Machine-learning estimates, not calculations

[ML-estimated r2SCAN+rVV10] I4/m CsAgO(110) on P-3m1 SnS2(0001): work of separation = 0.37 J/m²
[ML-estimated r2SCAN+rVV10] Tl (0001) deposited on ZnO (101̄0) (remark: this method failed a lab check: a work of adhesion's change between two substrates): work of separation = 0.77 J/m²
[ML-estimated r2SCAN+rVV10] Fm3̄m SrS (100)/P4₂/mnm SnO₂ (110) interface: work of separation = 1 J/m²
[ML-estimated r2SCAN+rVV10] Fm-3m CoSi2(111) on F-43m BeSe(111)A (remark: this method failed a lab check: work of separation): work of separation = 1.15 J/m²
[ML-estimated r2SCAN+rVV10] Fd3̄m HfW₂ (111)/Pnma CoB (001) interface: work of separation = 6.05 J/m²
[ML-estimated r2SCAN+rVV10] I4/mmm In (101)/P2₁/c LaVO₄ (010) interface (remark: this method failed a lab check: work of separation): work of separation = 0.42 J/m²
[ML-estimated r2SCAN+rVV10] Imma BaAg2(121) on Immm Rb2PtS2(011) (remark: this method failed a lab check: work of separation): work of separation = 0.5 J/m²
[ML-estimated r2SCAN+rVV10] Pm3̄m HfIr₃ (111)/P4₁2₁2 SiO₂ (101) interface (remark: this method failed a lab check: work of separation): work of separation = 2.8 J/m²
[ML-estimated r2SCAN+rVV10] Fm3̄m ThGe (100)/Cmcm FeAl₆ (100) interface: work of separation = 1.82 J/m²
[ML-estimated r2SCAN+rVV10] RuAl (110) deposited on MgCO₃ (101̄4) (remark: this method failed a lab check: a work of adhesion's change between two substrates): work of separation = 0.56 J/m²
[ML-estimated r2SCAN+rVV10] Ir (111) deposited on LiTaO₃ (112̄0) (remark: this method failed a lab check: a work of adhesion's change between two substrates): work of separation = 1.37 J/m²
[ML-estimated r2SCAN+rVV10] Fd3̄m LuRh₂ (111)/Fm3̄m Au (100) interface: work of separation = 3.47 J/m²
[ML-estimated r2SCAN+rVV10] P2₁/m MoTe₂ (001)/Fm3̄m SnF₃ (110) interface (remark: this method failed a lab check: work of separation): work of separation = 0.16 J/m²
[ML-estimated r2SCAN+rVV10] Fm3̄m LaS (100)/P6₃/mmc Ti (101̄1) interface: work of separation = 1.91 J/m²
[ML-estimated r2SCAN+rVV10] Cmcm SrSn (111)/I4₁md NbAs (101) interface: work of separation = 1.98 J/m²
[ML-estimated r2SCAN+rVV10] Pm3̄m BaMoO₃ (110)/Pmn2₁ TaIrTe₄ (001) interface: work of separation = 0.42 J/m²
[ML-estimated r2SCAN+rVV10] I4/mmm In (110)/P4₂/mnm MoO₂ (101) interface: work of separation = 1.25 J/m²
[ML-estimated r2SCAN+rVV10] Cmcm ScGe (001)/P3̄m1 CaZn₂P₂ (101̄1) interface (remark: this method failed a lab check: work of separation): work of separation = 1.13 J/m²
[ML-estimated r2SCAN+rVV10] Fm-3m Pt(110) on I4/mcm KN3(100) (remark: this method failed a lab check: work of separation): work of separation = 0.93 J/m²
[ML-estimated r2SCAN+rVV10] Fm3̄m Cu (110)/I4/mmm In (110) interface: work of separation = 2.21 J/m²
[ML-estimated r2SCAN+rVV10] Pm-3m MgAg(100) on Fm-3m KCl(100) (remark: this method failed a lab check: work of separation): work of separation = 0.26 J/m²
[ML-estimated r2SCAN+rVV10] I4/mcm Hf₂Si (211)/Fm3̄m Li₃Sb (100) interface (remark: this method failed a lab check: work of separation): work of separation = 1.61 J/m²
[ML-estimated r2SCAN+rVV10] P4mm PbTiO₃ (100)/Pm3̄m TlBr (110) interface: work of separation = 0.72 J/m²
[ML-estimated r2SCAN+rVV10] Cmcm Pd₃Te₂ (021)/R3̄m Bi₂Te₃ (0001) interface (remark: this method failed a lab check: work of separation): work of separation = 0.66 J/m²